compound	space group	theory	remark	result
orthorhombic Al1 Cd1 Sb1 Te1	Pmn2₁	ML-HSE06 with spin-orbit coupling where it matters, averaged at 300 K, over all directions	-	⟨mh*⟩ (HSE06) 0.38 mₑ
monoclinic Au1 Mn1 Pd4	C2/m	ML-DFT-r2SCAN	-	Drude plasma energy ħΩ_p 4.54 eV
a-SiO₂–SnO₂ (87 mol% SiO₂, 13 mol% SnO₂)	-	ML-r2SCAN+rVV10	a learned potential made the glass	ρ 2.70 g/cc
orthorhombic P1 W9	Amm2	ML-DFT-r2SCAN	-	formation energy from the elements 0.03 eV/atom
tetragonal Na1 Se2 Tb1	I4₁/amd	ML-DFT-r2SCAN	-	ε∞ (r2SCAN) 5.77
triclinic F4 In2 Np1	P-1	ML-r2SCAN+rVV10	-	incompressibility 29.8 GPa
amorphous In66Hf34 oxide	-	ML-r2SCAN+rVV10	a learned potential made the glass	Young's modulus (Y) 118 GPa
triclinic C₉H₁₃NO₃	P-1	ML-DFT-HSE06	-	ε_inf 2.61